Values estimated by a neural network for known or invented materials (not calculations):

compound & method & remark & Φ$_{Bn}$ [eV] \\
\hline
monolayer bismuth oxyiodide/vanadium nitride (100) interface & ML-r2SCAN+rVV10 with HSE06 band edges & this method failed a lab check & -0.51 \\
monolayer SnS2 on Cd(0001) & ML-r2SCAN+rVV10 with HSE06 band edges & this method failed a lab check & 0.12 \\
monolayer zirconium nitride chloride/thallium(0001) interface & ML-r2SCAN+rVV10 with HSE06 band edges & this method failed a lab check & 0.10 \\
monolayer MoSe2 on NbN(100) & ML-r2SCAN+rVV10 with HSE06 band edges & this method failed a lab check & 0.33 \\
monolayer bismuth oxyiodide/Pt$_{3}$Sn(111) interface & ML-r2SCAN+rVV10 with HSE06 band edges & this method failed a lab check & 0.02 \\
monolayer WSi$_{2}$N$_{4}$/magnesium(10-10) interface & ML-r2SCAN+rVV10 with HSE06 band edges & this method failed a lab check & 0.44 \\
monolayer phosphorene/AuIn$_{2}$(111) interface & ML-r2SCAN+rVV10 with HSE06 band edges & this method failed a lab check & 0.37 \\
monolayer Bi2Se3 on Cu3Au(111) & ML-r2SCAN+rVV10 with HSE06 band edges & this method failed a lab check & -0.84 \\
monolayer MoSSe (S side down)/iridium(111) interface & ML-r2SCAN+rVV10 with HSE06 band edges & this method failed a lab check & 0.71 \\
monolayer h-BN/antimony(0001) interface & ML-r2SCAN+rVV10 with HSE06 band edges & this method failed a lab check & 3.09 \\
monolayer HfSe2 on Ti(0001) & ML-r2SCAN+rVV10 with HSE06 band edges & this method failed a lab check & 0.32 \\
monolayer PtTe2 on Cd(10-10) & ML-r2SCAN+rVV10 with HSE06 band edges & this method failed a lab check & 0.66 \\
monolayer tin monosulfide/copper(110) interface & ML-r2SCAN+rVV10 with HSE06 band edges & this method failed a lab check & 0.72 \\
monolayer hafnium disulfide/antimony(01-12) interface & ML-r2SCAN+rVV10 with HSE06 band edges & this method failed a lab check & 0.25 \\
monolayer PbI2 on Os(10-10) & ML-r2SCAN+rVV10 with HSE06 band edges & this method failed a lab check & 0.22 \\
monolayer bismuth oxychloride/Ti$_{3}$C$_{2}$Cl$_{2}$ interface & ML-r2SCAN+rVV10 with HSE06 band edges & this method failed a lab check & -0.02 \\
monolayer GeS on HfTe2 & ML-r2SCAN+rVV10 with HSE06 band edges & this method failed a lab check & 1.72 \\
monolayer platinum ditelluride/zirconium ditelluride interface & ML-r2SCAN+rVV10 with HSE06 band edges & this method failed a lab check & 0.88 \\
monolayer tungsten diselenide/zirconium carbide (100) interface & ML-r2SCAN+rVV10 with HSE06 band edges & this method failed a lab check & 0.49 \\
monolayer tin selenide/PdBi$_{2}$ interface & ML-r2SCAN+rVV10 with HSE06 band edges & this method failed a lab check & 0.60 \\
monolayer SnO on Pd(100) & ML-r2SCAN+rVV10 with HSE06 band edges & this method failed a lab check & 2.08 \\
monolayer α-In$_{2}$Se$_{3}$ (octahedral indium down)/magnesium(0001) interface & ML-r2SCAN+rVV10 with HSE06 band edges & this method failed a lab check & -0.30 \\
monolayer lead iodide/PdBi$_{2}$ interface & ML-r2SCAN+rVV10 with HSE06 band edges & this method failed a lab check & -0.31 \\
monolayer lead iodide/zirconium(0001) interface & ML-r2SCAN+rVV10 with HSE06 band edges & this method failed a lab check & 1.22 \\
monolayer α-In$_{2}$Se$_{3}$ (octahedral indium down)/dicalcium nitride interface & ML-r2SCAN+rVV10 with HSE06 band edges & this method failed a lab check & -0.22 \\
monolayer PtSe2 on V(110) & ML-r2SCAN+rVV10 with HSE06 band edges & this method failed a lab check & 1.48 \\
monolayer bismuth selenide/molybdenum disilicide (110) interface & ML-r2SCAN+rVV10 with HSE06 band edges & this method failed a lab check & -0.78 \\
monolayer α-In$_{2}$Se$_{3}$ (tetrahedral indium down)/titanium nitride (100) interface & ML-r2SCAN+rVV10 with HSE06 band edges & this method failed a lab check & -0.11 \\
monolayer platinum ditelluride/gold(111) interface & ML-r2SCAN+rVV10 with HSE06 band edges & this method failed a lab check & 0.74 \\
monolayer zirconium nitride chloride/rhodium(100) interface & ML-r2SCAN+rVV10 with HSE06 band edges & this method failed a lab check & 0.16 \\
monolayer bismuth oxyiodide/zirconium ditelluride interface & ML-r2SCAN+rVV10 with HSE06 band edges & this method failed a lab check & 0.18 \\
monolayer tin monoxide/cobalt(0001) interface & ML-r2SCAN+rVV10 with HSE06 band edges & this method failed a lab check & 1.58 \\